Estimates, from a fitted model

Columns: ML-estimated bulk modulus [gigapascals]; ML-estimated linear thermal expansivity [10⁻⁶/K]; ML-estimated fusion temperature [K]
CaBiSe₂Br 33.6 17.5 1100
RuGeO₃ 198 6.4 1500
Al₀.₂Fe₀.₈O₂H 146 10.6 1200
Ga(Mo₃S₄)₂ 86 11.5 1500
Ho₆Zr₆Si₂O₂₅ 185 7.0 2300
Zr₂.₉Pd₂Sn₀.₁ 133 11.2 1600
LaO 129 11.1 2700
Au5Zn3 137 19.8 1000